A fitted model's guesses for known or invented materials (not first-principles results)

Task: estimate the ML-DFT (r2SCAN) result for Pb3Cu on amorphous SiO2 (remark: a learned potential made the glass).
Answer: work of adhesion Wad for rigid separation 0.0 J m⁻²

Task: estimate the ML-DFT (r2SCAN) result for HfRu on top of Al2O3 (remark: a learned potential made the glass).
Answer: work of adhesion Wad for rigid separation 3.0 J m⁻²

Q: What does ML-DFT (r2SCAN) give for crystalline Ta3TiC4 on amorphous HfSiO4 with 2 O/nm² between them (remark: a learned potential made the glass)?
A: The work of adhesion Wad for rigid separation is 2.4 J m⁻².

Q: What does ML-DFT (r2SCAN) give for Si3Zr on amorphous ZrO2 (remark: a learned potential made the glass)?
A: The work of adhesion Wad for rigid separation is 1.8 J m⁻².